ML estimates for materials that may not exist.

According to ML-r2SCAN, CaDy16ZrAu2Se9S21 [#63] has a clamped-ion permittivity ε∞ computed with the r2SCAN functional of 7.23.
At the ML-r2SCAN level, HfZr2Be21N18 [#9] shows a clamped-ion permittivity ε∞ computed with the r2SCAN functional of 5.38.